Surrogate-model predictions

Task: estimate the ML-r²SCAN+rVV10 result for a CuAu (101)/Ga2O3 (100) (β-gallia type) stack (remark: this method failed a lab check: a work of adhesion's change between two substrates).
Answer: reversible work per unit area to separate the interface into two free surfaces 0.8 J m⁻²